Machine-learning estimates, not calculations

With ML-r2SCAN+rVV10, we obtain for a R-3 calcium hexafluoroplatinate (12-32)/F-43m boron phosphide (110) stack a work of separation W_sep of 0.7 J m-2. With ML-r2SCAN+rVV10, we obtain for P63/mmc Ta2GaC(0001) on I4/mcm TiSb2(101) a work of separation W_sep of 3.5 J m-2. With ML-r2SCAN+rVV10, we obtain for a Pm-3m LaPd3(110)/Immm RbO(001) stack (remark: this method failed a lab check: work of separation) a work of separation W_sep of 0.6 J m-2. With ML-r2SCAN+rVV10, we obtain for an Im-3m lithium(100)/P6_3/mmc dysprosium(10-11) stack a work of separation W_sep of 1.3 J m-2. Calculations on a Pnma barium hydride (001)/Fmmm Rb2P3(111) stack with ML-r2SCAN+rVV10 yield a work of separation W_sep of 0.5 J m-2. With ML-r2SCAN+rVV10, we obtain for I4/mcm Zr2Si(101) on Fm-3m TiC(100) a work of separation W_sep of 2.5 J m-2. With ML-r2SCAN+rVV10, we obtain for a P6_3mc molybdenum mononitride (10-11)/P-6m2 molybdenum monocarbide (11-20) stack a work of separation W_sep of 4.4 J m-2. Calculations on a Fm-3m aluminum(100)/Pm-3m ZrIr3(110) stack with ML-r2SCAN+rVV10 yield a work of separation W_sep of 5.5 J m-2. With ML-r2SCAN+rVV10, we obtain for a Fm-3m lanthanum dihydride (110)/P6/mmm ThNi2(10-10) stack a work of separation W_sep of 2.9 J m-2. With ML-r2SCAN+rVV10, we obtain for I4/mmm In(101) on Fm-3m Rb2Se(111) (remark: this method failed a lab check: work of separation) a work of separation W_sep of 0.4 J m-2. With ML-r2SCAN+rVV10, we obtain for Pt3Sn(111) on B-ended TiB2(0001) (aluminium diboride structure) (remark: this method has passed no lab check, and failed one on pairs that react) a work of separation W_sep of 3.4 J m-2. Calculations on a Cmcm yttrium monosilicide (111)/P-3m1 platinum ditelluride (0001) stack with ML-r2SCAN+rVV10 yield a work of separation W_sep of 1.1 J m-2. Calculations on a Pm-3m tetrairon nitride (110)/Pnma dinickel germanide (100) stack with ML-r2SCAN+rVV10 yield a work of separation W_sep of 4.2 J m-2. With ML-r2SCAN+rVV10, we obtain for chromium(110)/hafnium germanate (001) (scheelite structure) (remark: this method failed a lab check: a work of adhesion's change between two substrates) a work of separation W_sep of 2.5 J m-2. With ML-r2SCAN+rVV10, we obtain for I41md NbP(001) on Pna21 ZnSiN2(010) (remark: this method failed a lab check: work of separation) a work of separation W_sep of 3.2 J m-2. With ML-r2SCAN+rVV10, we obtain for a R-3 zinc metatitanate (0001)/P6_3mc cadmium selenide (0001)A stack a work of separation W_sep of 0.7 J m-2. With ML-r2SCAN+rVV10, we obtain for a P2_1/c tantalum oxynitride (100)/R-3m NaScO2(10-14) stack a work of separation W_sep of 0.6 J m-2. With ML-r2SCAN+rVV10, we obtain for R-3m PtCoO2(01-12) on Fm-3m Co2FeAl(110) a work of separation W_sep of 3 J m-2. With ML-r2SCAN+rVV10, we obtain for a Pnma zirconium monogermanide (001)/Pnma nickel monosilicide (001) stack a work of separation W_sep of 2.4 J m-2. With ML-r2SCAN+rVV10, we obtain for a P6/mmm YGa2(0001)/I4_1/amd terbium vanadate (100) stack (remark: this method failed a lab check: work of separation) a work of separation W_sep of 2.3 J m-2. With ML-r2SCAN+rVV10, we obtain for a Pnma SrNbO3(101)/Pnma calcium stannate (010) stack (remark: this method failed a lab check: work of separation) a work of separation W_sep of 3.1 J m-2. With ML-r2SCAN+rVV10, we obtain for a Fm-3m calcium(100)/Fm-3m calcium telluride (100) stack (remark: this method failed a lab check: work of separation) a work of separation W_sep of 0.6 J m-2. With ML-r2SCAN+rVV10, we obtain for P63/mmc Sr(10-10) on P63/mmc Dy(0001) a work of separation W_sep of 1.3 J m-2. With ML-r2SCAN+rVV10, we obtain for a Cmcm niobium monoboride (010)/P2_1/c Ag2SiS3(001) stack (remark: this method failed a lab check: work of separation) a work of separation W_sep of 2.1 J m-2. Calculations on a Pm-3m ruthenium aluminide (100)/Pnma palladium monosilicide (101) stack with ML-r2SCAN+rVV10 yield a work of separation W_sep of 4.5 J m-2. With ML-r2SCAN+rVV10, we obtain for an Im-3m tantalum(100)/Pmmn ruthenium diboride (001) stack a work of separation W_sep of 4.4 J m-2. Calculations on a Pm-3m AuZn(100)/Fm-3m dysprosium dihydride (111) stack with ML-r2SCAN+rVV10 yield a work of separation W_sep of 2.3 J m-2. With ML-r2SCAN+rVV10, we obtain for Im-3m Na(100) on P63mc InN(11-20) (remark: this method failed a lab check: work of separation) a work of separation W_sep of 1.2 J m-2. Calculations on a P-3m1 SrMg2Sb2(0001)/Fm-3m thorium dioxide (111) stack with ML-r2SCAN+rVV10 yield a work of separation W_sep of 0.8 J m-2. With ML-r2SCAN+rVV10, we obtain for a Fm-3m yttrium dihydride (111)/I-42m Cu2CdGeTe4(001) stack (remark: this method failed a lab check: work of separation) a work of separation W_sep of 1.2 J m-2. Calculations on Pm-3m LaZn(110) on F-43m GaN(110) with ML-r2SCAN+rVV10 (remark: this method failed a lab check: work of separation) yield a work of separation W_sep of 2.2 J m-2. Calculations on a Fm-3m nickel(100)/P-3m1 titanium diselenide (0001) stack with ML-r2SCAN+rVV10 yield a work of separation W_sep of 1.8 J m-2.